ML-r2SCAN shifted to the HSE06 gap predicts that monoclinic CaTi(AsO4)2 in #12 has a V-number of 28.0. ML-r2SCAN shifted to the HSE06 gap gives tetragonal Al4ZnCuO8 in #94 a V-number of 46.7. ML-r2SCAN+rVV10 shifted to the HSE06 gap gives monoclinic C12H8Pa2O4Sr in #14 a V-number of 11.5. ML-r2SCAN+U shifted to the HSE06 gap gives CsNiPdF6 in C2 a V-number of 23.2. ML-r2SCAN+rVV10 shifted to the HSE06 gap gives triclinic C4H12SbN in #2 a V-number of 17.5. ML-r2SCAN shifted to the HSE06 gap predicts that monoclinic Cd2AlSbO6 in #14 has a V-number of 31.4. ML-r2SCAN+U shifted to the HSE06 gap gives monoclinic LiCe2TaO6 in #14 a V-number of 37.4. ML-r2SCAN shifted to the HSE06 gap gives monoclinic FrScF4 in #15 a V-number of 80. ML-r2SCAN shifted to the HSE06 gap gives terbium gallium garnet (Tb3Ga5O12) a V-number of 48.7. ML-r2SCAN shifted to the HSE06 gap gives rhombohedral Na10Mg6Nb4Cl4O19 in #148 a V-number of 35.6. ML-r2SCAN+rVV10 shifted to the HSE06 gap predicts that monoclinic C6H13CdNO9 in #4 has a V-number of 60.9. ML-r2SCAN shifted to the HSE06 gap with spin–orbit coupling gives monoclinic NaCa2NpO6 in #12 a V-number of 17.0. ML-r2SCAN+U shifted to the HSE06 gap gives tetragonal SbCoO3 in #99 a V-number of 11.8. ML-r2SCAN+rVV10 shifted to the HSE06 gap gives tetragonal KRbIn2Cl8 in #82 a V-number of 37.0. ML-r2SCAN shifted to the HSE06 gap with spin–orbit coupling predicts that triclinic Li24CuNb7O28 in #1 has a V-number of 11.3. ML-r2SCAN+rVV10 shifted to the HSE06 gap predicts that orthorhombic GeSCl2 in #52 has a V-number of 26.7. ML-r2SCAN+rVV10 shifted to the HSE06 gap predicts that monoclinic CsTl5Br6 in #12 has a V-number of 13.9. ML-r2SCAN+rVV10 shifted to the HSE06 gap predicts that monoclinic BaAs2S4 in #9 has a V-number of 8.8. ML-r2SCAN+rVV10 shifted to the HSE06 gap gives monoclinic Rb2HgBr4 in #7 a V-number of 19.2. ML-r2SCAN+U+rVV10 shifted to the HSE06 gap gives NiTc2O8 in P-3m1 a V-number of 16.6. ML-r2SCAN shifted to the HSE06 gap gives monoclinic Na2PbP2O7 in #15 a V-number of 44.2. ML-r2SCAN shifted to the HSE06 gap predicts that tetragonal AgCOH2S2 in #122 has a V-number of 9.5. ML-r2SCAN+U shifted to the HSE06 gap gives CsMnF3 in R-3m a V-number of 76. ML-r2SCAN shifted to the HSE06 gap with spin–orbit coupling gives KSrPaO4 in I4mm a V-number of 43.8. ML-r2SCAN shifted to the HSE06 gap gives C10H9N3O2 in C2 a V-number of 13.0. ML-r2SCAN+rVV10 shifted to the HSE06 gap predicts that Pt(CH3)2(CO2)2 in C2/m has a V-number of 34.3. ML-r2SCAN shifted to the HSE06 gap predicts that orthorhombic Rb7TlCu2F14 in #55 has a V-number of 63. ML-r2SCAN shifted to the HSE06 gap predicts that tetragonal SrCd2F6 in #136 has a V-number of 73. ML-r2SCAN+rVV10 shifted to the HSE06 gap gives monoclinic C11H13N5 in #15 a V-number of 18.6. ML-r2SCAN+rVV10 shifted to the HSE06 gap predicts that trigonal Ca2ICl3 in #164 has a V-number of 36.2. ML-r2SCAN shifted to the HSE06 gap gives SnB2S4 in Cccm a V-number of 9.6. ML-r2SCAN+rVV10 shifted to the HSE06 gap predicts that C14H22Cd2N6O12 in P-1 has a V-number of 36.7.